Properties predicted by machine learning for known or invented materials (not calculations).

ML-r2SCAN with HSE06 band edges run on Ta5Si3 on top of SiGe(110) (remark: this method failed a lab check) finished: φ_Bn = 0.64 eV